Y4BiSbSe2 (space group P2/m) | ML-r²SCAN+rVV10 | universal elastic anisotropy index: 1.22
ZnGa2WO6 (space group C2/c) | ML-r²SCAN with spin–orbit coupling | electronic band gap at the r2SCAN+SOC level: 1.00 eV